Surrogate-model predictions

At the ML-estimated HSE level, a substitutional fluorine impurity at the carbon site paired with a vanadium interstitial defect in 4H-SiC shows a binding energy (positive if they attract) (Fermi level at the valence band's top) of -2.36 eV.